A native zirconium interstitial (Zr_i) in Zr3Sn2S8 [C2/m, monoclinic] was studied in ML-r²SCAN+rVV10 with HSE06 band edges (remark: further charges may be stable), where its (0/1+) level relative to the valence band maximum equals 1.22 eV.

Within ML-r²SCAN+rVV10, a Cr2ZnSiN4(001) slab [P21/c, monoclinic] is found to have a γ_surf of 1.90 J/m^2.

Within ML-r²SCAN, GaGeH3CO3 [P-1] is found to have a bulk elastic modulus of 21.7 GPa.

Within ML-r²SCAN+rVV10 with HSE06 band edges, TiN(001) bonded to rock salt-type CaO(001) is found to have an Ec − EF at the interface of 1.88 eV.

Within ML-r²SCAN+rVV10, MgTi3O4 [Pnnm, orthorhombic] is found to have a formation energy per atom of -2.80 eV/atom.

the trigonal PtSe2(0001)/orthorhombic Ag3Sn(001) interface was studied in ML-r²SCAN+rVV10 (remark: this method failed a lab check), where its ideal work of separation equals 0.67 J/m^2.

amorphous Zr40Hf36Ti24 oxide was studied in ML-r²SCAN+rVV10 (remark: a learned potential made the glass), where its per-atom formation energy equals -3.60 eV/atom.

a GaV2O5(110) slab [C2/c, monoclinic] (from the bulk band edges) was studied in ML-r²SCAN+rVV10, where its ionisation energy equals 5.28 eV.